# Neural-network predictions for possibly hypothetical materials

When Zr2TaPd (P4/mmm) is calculated with ML-r²SCAN, the C44 is 63.3 GPa.
We ran ML-r²SCAN on BaCuAl2 (Cmcm) and found that its bulk/shear modulus ratio is 1.59.